Machine-learning estimates, not calculations

With ML-estimated HSE06, we obtain for a Br–N defect pair (Br(Ge)–N(Ge)) in zincblende SiGe (space group #216) (an ordered alloy) a binding energy (positive if they attract) (Fermi level at the conduction band's bottom) of 0.93 eV.